Estimates from a network trained on simulations (not calculations)

## trigonal V2LaRb3O8 [P-3m1]
ML-HSE06 results
electronic contribution to the dielectric constant: 2.98

## monoclinic FeAsP [P2_1/c]
ML-r2SCAN results
electronic dielectric permittivity εel (r2SCAN meta-GGA): 20.3

## orthorhombic Be2PN3 [Cmc2_1]
ML-r2SCAN results
electronic dielectric permittivity εel (r2SCAN meta-GGA): 4.29

## LiPu2Mg3P2H7 [P-3]
ML-r2SCAN results
electronic contribution to the dielectric constant: 8.4

## RbK4CuAs2 [P63/mmc]
ML-r2SCAN and r2SCAN+rVV10 results
electronic contribution to the dielectric constant: 5.57

## monoclinic H12C15Br2N3ClO3 [P2_1]
ML-r2SCAN results
electronic contribution to the dielectric constant: 2.97

## monoclinic CuSc2O6 [C2/c]
ML-r2SCAN and HSE06 results
electronic contribution to the dielectric constant: 5.19

## orthorhombic BiY2SbO8 [Cmmm]
ML-HSE06 results
electronic contribution to the dielectric constant: 4.18